Estimated by a model fitted to DFT

Formula  Functional  Remark  Interfacial work of separation [J m-2]
Be(0001) on TaSi2(11−21)  surrogate r2SCAN+rVV10  this method has passed no lab check, and failed one on pairs that react  2.71
Nb(110) [Im-3m]/NdGa2(0001) [P6/mmm]  surrogate r2SCAN+rVV10  -  3.26
Pm-3m Ti3AlN(110) on Im-3m Na(100)  surrogate r2SCAN+rVV10  -  0.99
P4/mmm BaNb7O9(001) on Pm-3m HoRh(100)  surrogate r2SCAN+rVV10  -  2.3
ZnGa2O4(100) [Fd-3m]/InGaAs2(001) [P-4m2] [zincblende (100)]  surrogate r2SCAN+rVV10  -  1.54
Pt6Si5(001) [P2_1/m]/Co2B(110) [I4/mcm]  surrogate r2SCAN+rVV10  -  4.86
Cr3C(001) [Pnma]/RbLuS2(0001) [R-3m]  surrogate r2SCAN+rVV10  this method failed a lab check: work of separation  0.46
LaSF(001) [P4/nmm]/Ca4Sb2O(001) [I4/mmm]  surrogate r2SCAN+rVV10  -  0.46